Estimates, from a fitted model

The material of interest, CrHg₂O₄ (P2/c), has an ML-estimated formation enthalpy of -1.26 eV per atom.
At room temperature the ML-estimated band gap of Cs₃Nb₂As₀.₉₆Ge₀.₀₄Se₁₁ is approximately 1.09 eV.
"Al₁.₀₂In₁.₉₆Ga₁.₀₂P₃Si","ML-estimated fundamental band gap","2.6 eV"
ML-estimated incompressibility of LiSc(MoO₄)₂ is 99 GPa at RT.
Here we consider Ca₀.₄Yb₀.₆Mg₂Bi₂, which has an ML-estimated thermal conductivity of 3.66 W m⁻¹ K⁻¹.
The ML-estimated average volume per atom of Bi₂Te₂CO₂F₂ is 20.1 Å³.
We study Ba₃B₁.₈₂Sb₀.₁₈Te₆ (P2₁/c), whose ML-estimated energy gap is 1.48 eV.
The ML-estimated enthalpy of formation of PrHfZrFeO₇, for what it's worth, is -3.28 eV/at..
Figure 3. Structure of CsSn₀.₃Ge₀.₇Br₃, whose ML-estimated E_g is 2.0 electron volts.
Hi all, just a reminder that the ML-estimated atomic volume Ω of NaYb(MoO₄)₂ is 13.54 Å³.
Property summary for SbH₄C₃N₂F₆: ML-estimated volume per atom, 12.11 Å³ per atom.
NiGa₂ (ML-estimated formation enthalpy: -0.30 eV/atom)
In addition, the ML-estimated high-frequency dielectric constant of GaN2F9 is 2.06.
Worth remembering: Ba₃Pb₀.₉Cu₀.₁O has an ML-estimated Young's modulus of 57 GPa.
One useful number: YP₄HO₁₂ has an ML-estimated volume per atom V₀ of 12.84 Å³.
One useful number: K₃Nb₂SbSe₁₁ has an ML-estimated volume per atom of 27.7 Å^3.